Surrogate-model predictions

{"formula": "Ni(001) on top of MoN(10−11)", "xc": "ML-estimated r²SCAN+rVV10", "remark": "this method has passed no lab check, and failed one on pairs that react", "work of separation [J/m²]": 3.77}
{"formula": "Hf(10-11) [P6_3/mmc] on BaAg5(10-10) [P6/mmm]", "xc": "ML-estimated r²SCAN+rVV10", "work of separation [J/m²]": 2.62}
{"formula": "Hf(10-11) [P6_3/mmc] on KBrO3(11-20) [R3m]", "xc": "ML-estimated r²SCAN+rVV10", "remark": "this method failed a lab check: work of separation", "work of separation [J/m²]": 8.15}
{"formula": "HoHg(110) [Pm-3m] on Y2O3(110) [Ia-3]", "xc": "ML-estimated r²SCAN+rVV10", "remark": "this method failed a lab check: work of separation", "work of separation [J/m²]": 2.06}
{"formula": "WN(0001) [P-6m2] on ZnF2(100) [P4_2/mnm]", "xc": "ML-estimated r²SCAN+rVV10", "remark": "this method failed a lab check: work of separation", "work of separation [J/m²]": 1.79}
{"formula": "Pt(110) [Fm-3m] on RuSi(110) [P2_13]", "xc": "ML-estimated r²SCAN+rVV10", "remark": "this method failed a lab check: work of separation", "work of separation [J/m²]": 4.64}
{"formula": "Nb6C5(021) [C2/m] on CoGa(110) [Pm-3m]", "xc": "ML-estimated r²SCAN+rVV10", "work of separation [J/m²]": 2.81}
{"formula": "NbAu2(11-20) [P6/mmm] on Ca4As2O(101) [I4/mmm]", "xc": "ML-estimated r²SCAN+rVV10", "remark": "this method failed a lab check: work of separation", "work of separation [J/m²]": 1.78}
{"formula": "AlGa3N4(010) [Cm] [wurtzite (11-20)] on LaNbO4(010) [C2/c]", "xc": "ML-estimated r²SCAN+rVV10", "work of separation [J/m²]": 1.85}
{"formula": "CsPbF3(110) [Pm-3m] on Sr2Ta2O7(010) [Cmcm]", "xc": "ML-estimated r²SCAN+rVV10", "work of separation [J/m²]": 0.61}
{"formula": "YGe3(021) [Cmcm] on GaAs(110) [F-43m]", "xc": "ML-estimated r²SCAN+rVV10", "remark": "this method failed a lab check: work of separation", "work of separation [J/m²]": 1.15}
{"formula": "Pm-3m LaCd(100) on Pm-3m HoTl(100)", "xc": "ML-estimated r²SCAN+rVV10", "work of separation [J/m²]": 2.48}
{"formula": "NbN(10-11) [P-6m2] on BiFeO3(11-20) [R3c]", "xc": "ML-estimated r²SCAN+rVV10", "remark": "this method failed a lab check: work of separation", "work of separation [J/m²]": 3.15}
{"formula": "Ir2Si(100) [Pnma] on ZrAl3(001) [I4/mmm]", "xc": "ML-estimated r²SCAN+rVV10", "work of separation [J/m²]": 5.28}
{"formula": "Bi(01-12) [R-3m] on CaSnO3(10-14) [R-3]", "xc": "ML-estimated r²SCAN+rVV10", "remark": "this method failed a lab check: work of separation", "work of separation [J/m²]": 0.48}
{"formula": "Fm-3m Li2Se(110) on Pm-3m BaZrO3(110)", "xc": "ML-estimated r²SCAN+rVV10", "work of separation [J/m²]": 1.21}
{"formula": "P(010) [Cmce] on MgSe(100) [Fm-3m]", "xc": "ML-estimated r²SCAN+rVV10", "work of separation [J/m²]": 0.31}
{"formula": "I-42d CuBS2(101) on R-3c Ga2O3(01-12)", "xc": "ML-estimated r²SCAN+rVV10", "work of separation [J/m²]": 0.91}
{"formula": "Mo2C(010) [Pbcn] on V2C(110) [Pbcn]", "xc": "ML-estimated r²SCAN+rVV10", "work of separation [J/m²]": 5.45}
{"formula": "GeO2(110) [P4_2/mnm] on SrCN2(01-12) [R-3m]", "xc": "ML-estimated r²SCAN+rVV10", "work of separation [J/m²]": 1.06}
{"formula": "SrHg(100) [Pm-3m] on Co2AlSi2(0001) [P-3m1]", "xc": "ML-estimated r²SCAN+rVV10", "work of separation [J/m²]": 2.26}
{"formula": "Ti(0001) on VB(111) (CrB structure)", "xc": "ML-estimated r²SCAN+rVV10", "remark": "this method has passed no lab check, and failed one on pairs that react", "work of separation [J/m²]": 5.36}
{"formula": "I4/mmm TiH2(101) on P63/mmc MoS2(0001)", "xc": "ML-estimated r²SCAN+rVV10", "remark": "this method failed a lab check: work of separation", "work of separation [J/m²]": 1.26}
{"formula": "TiAlN2(001) [P4/mmm] [rock salt (100)] on Al4CO4(010) [Cmc2_1]", "xc": "ML-estimated r²SCAN+rVV10", "remark": "this method failed a lab check: work of separation", "work of separation [J/m²]": 1.41}
{"formula": "RbCaF3(110) [Pm-3m] on Si3Ge(112) [P-4m2] [diamond structure (110)]", "xc": "ML-estimated r²SCAN+rVV10", "work of separation [J/m²]": 1}
{"formula": "BaMoO3(110) [Pm-3m] on LiC(101) [Immm]", "xc": "ML-estimated r²SCAN+rVV10", "remark": "this method failed a lab check: work of separation", "work of separation [J/m²]": 0.6}
{"formula": "P63/mmc AuSn(10-11) on P4/mbm Ta3B2(110)", "xc": "ML-estimated r²SCAN+rVV10", "work of separation [J/m²]": 3.14}
{"formula": "SnO2(100) [P4_2/mnm] on MgCN2(01-12) [R-3m]", "xc": "ML-estimated r²SCAN+rVV10", "work of separation [J/m²]": 0.68}
{"formula": "Hf3Ge(100) [P4_2/n] on RbLaO2(10-14) [R-3m]", "xc": "ML-estimated r²SCAN+rVV10", "remark": "this method failed a lab check: work of separation", "work of separation [J/m²]": 1.59}
{"formula": "Pm-3m PdCu3(100) on Pnma SrHfO3(010)", "xc": "ML-estimated r²SCAN+rVV10", "remark": "this method failed a lab check: work of separation", "work of separation [J/m²]": 1.46}
{"formula": "Ag2O3(010) [Fdd2] on Cs2PtCl6(110) [Fm-3m]", "xc": "ML-estimated r²SCAN+rVV10", "work of separation [J/m²]": 0.54}
{"formula": "InSb(111)A [F-43m] on ZrO2(111) [Fm-3m]", "xc": "ML-estimated r²SCAN+rVV10", "work of separation [J/m²]": 0.53}